V2PrRb3O8 (P-3m1) by ML-r2SCAN + SOC => conduction-band spin-splitting coefficient α 0.000 eV Å
ZrCdK2F8 (P-31m) by ML-r2SCAN + SOC => conduction-band spin-splitting coefficient α 0.000 eV Å
TiScAgTe4 (I-4) by ML-r2SCAN + SOC => conduction-band spin-splitting coefficient α 0.133 eV Å
PbCs2I2Br4 (I4/mmm) by ML-r2SCAN + SOC => conduction-band spin-splitting coefficient α 0.000 eV Å
Bi2CaMn2 (P-3m1) by ML-r2SCAN + SOC => conduction-band spin-splitting coefficient α 0.000 eV Å
SrY2PdO6 (P21/c) by ML-r2SCAN + SOC => conduction-band spin-splitting coefficient α 0.000 eV Å
La2LiRbTe4 (Cmcm) by ML-r2SCAN + SOC => conduction-band spin-splitting coefficient α 0.000 eV Å
SrBa3Se3S (P21/m) by ML-r2SCAN + SOC => conduction-band spin-splitting coefficient α 0.000 eV Å
AgSc5S8 (I-4) by ML-r2SCAN + SOC => conduction-band spin-splitting coefficient α 0.056 eV Å
DyGaO3 (Pnma) by ML-r2SCAN + SOC => conduction-band spin-splitting coefficient α 0.000 eV Å
CsFeC3N3 (Fm-3m) by ML-r2SCAN + SOC => conduction-band spin-splitting coefficient α 0.000 eV Å
K2Be2Si3O9 (Pnma) by ML-r2SCAN + SOC => conduction-band spin-splitting coefficient α 0.000 eV Å